Estimates only: a machine-learned model predicted what each named method would give, and no value below is a calculation or measurement. Some random noise has been added.

In this work, the neutral-pair binding energy (positive when the pair is more stable than its separate neutral parts) for Si containing interstitial Cl and one vanadium atom in an interstitial position as nearest neighbours at the ML-predicted HSE06 level is about 0.74 eV.
The association energy (energy released on pairing, with all species neutral) that ML-predicted HSE06 assigns to one Se atom in place of a host Ge atom with Zn at a site normally held by Ge as its nearest neighbour in germanium is 2.3 eV.
With the ML-predicted HSE06 functional, the complex binding energy (sum of the two neutral formation energies minus that of the neutral pair) for the nearest-neighbour configuration of As on the Ge sublattice and the Li_Ge substitutional defect in germanium works out to 2.0 eV.
ML-predicted HSE06 | the complex formed when the Ti interstitial joins a single Sb2V defect in silicon (remark: all defects neutral) | stepwise interstitial binding energy | 2.2 eV
For one H atom in an interstitial position trapped by the Zn3V cluster in Ge, ML-predicted HSE06 gives the capture energy (drop in energy on adding one neutral interstitial to the neutral cluster) as 2.2 eV.
The predicted capture energy (drop in energy on adding one neutral interstitial to the neutral cluster) for silicon containing the Cr interstitial attached to a vacancy with one Al on neighbouring lattice sites, using ML-predicted HSE06, is 2.6 eV.
With the ML-predicted HSE06 functional, the sequential binding energy (energy with which the preformed neutral cluster holds one further neutral interstitial) for a single Zr interstitial held at the vacancy-centred B2V cluster in Ge works out to 4.2 eV.
The entry for a dopant-vacancy complex of composition Te2GaV in germanium records the ML-predicted HSE06 total binding energy (energy released on assembling the neutral cluster from isolated neutral defects) as 5.2 eV.
The short answer is that the ML-predicted HSE06 binding energy (drop in energy from two distant neutral defects to one neutral pair) for a pair of adjacent defects in germanium comprising substitutional P and the Ru-on-Ge substitution is about 1.4 eV.
For reference, the ML-predicted HSE06 neutral-interstitial binding energy for the complex formed when an interstitial Zr atom joins a single Al3V defect in germanium is about 1.9 eV.
Here the binding energy (separated minus paired, all defects neutral) for a single Ru interstitial directly beside Re on a host lattice site in Si is given by ML-predicted HSE06 as 2.1 eV.
The total complex binding energy (summed formation energies of the neutral constituents minus that of the neutral cluster) obtained with ML-predicted HSE06 for the vacancy-centred AsNV cluster in Si (Fd-3m) is 4.0 eV.
At the ML-predicted HSE06 level, the interstitial detachment energy (cost of moving the added interstitial far from the cluster, all species neutral) for a complex of one vacancy and four Te on adjoining lattice sites in germanium after capturing an interstitial Fe atom is 1.7 eV.
Turning to a single Hf interstitial trapped by a vacancy whose nearest neighbours include four As in Ge (Fd-3m) (remark: all defects neutral), the ML-predicted HSE06 stepwise interstitial binding energy amounts to 1.77 eV.
We report the ML-predicted HSE06 pairing energy (isolated neutral defects minus neutral pair, positive if bound) for the As-on-Ge substitution directly beside a single N interstitial in Ge as 0.9 eV.
Method: ML-predicted HSE06; property: binding energy (neutral pair relative to its separate neutral parts, positive if bound); structure: one Cr atom in place of a host Si atom next to a single Ru atom replacing Ge in SiGe, ordered as zinc blende (the real alloy is random); value: 1.1 eV.
Method: ML-predicted HSE06; property: pair dissociation energy (energy needed to split the neutral pair into isolated neutral defects); structure: an empty Ge lattice site and Ni substituting for Ge on neighbouring sites in Ge; value: about 0.9 eV.
